Estimates, from a fitted model

# ML-estimated thermal conductivity [W/mK]; ML-estimated volume per atom [Å³]; ML-estimated formation enthalpy [eV/atom]; ML-estimated bulk modulus [gigapascals]
Mg2(Se2O5)(SeO3): 2.66 13.35 -1.7 50
ZnSnSbAs: 2.63 27.8 -0.17 59
CsBiTe2: 0.57 40.3 -0.63 26.2
KZnGe: 6.4 26.5 -0.22 31.0
Sr4P6O19: 2.03 13.47 -3.0 63
K0.4Li0.6CoSb: 7.0 21.2 -0.29 37.5
KCaF3: 4.44 16.75 -3.7 50
ZnSnP0.16As1.84: 2.98 24.9 -0.25 63